amorphous Ge25Se31Sn35Te9; ML-r2SCAN with HSE06's shift (remark: a learned potential made the glass; this method failed a lab check); predicted Tauc bandgap Eg 0.41 eV
amorphous Si26Bi18S56; ML-r2SCAN with HSE06's shift (remark: a learned potential made the glass; this method failed a lab check); predicted Tauc bandgap Eg 1.80 eV
amorphous In9O38Pb25Te28; ML-r2SCAN with HSE06's shift (remark: a learned potential made the glass; this method failed a lab check); predicted Tauc bandgap Eg 1.73 eV
amorphous Si0.67B0.24Al0.09O1.835; ML-r2SCAN with HSE06's shift (remark: a learned potential made the glass; this method failed a lab check); predicted Tauc bandgap Eg 7.77 eV
amorphous Hf0.6Ca0.4O1.6; ML-r2SCAN with HSE06's shift (remark: a learned potential made the glass; this method failed a lab check); predicted Tauc bandgap Eg 5.56 eV
amorphous Ti63Hf27Al10 oxide; ML-r2SCAN with HSE06's shift (remark: a learned potential made the glass; this method failed a lab check); predicted Tauc bandgap Eg 4.13 eV
amorphous SiAlOxNy (Si:Al = 83:17, O:N = 76:24); ML-r2SCAN with HSE06's shift (remark: a learned potential made the glass; this method failed a lab check); predicted Tauc bandgap Eg 5.80 eV
amorphous Ge25S53Se22; ML-r2SCAN with HSE06's shift (remark: a learned potential made the glass; this method failed a lab check); predicted Tauc bandgap Eg 2.17 eV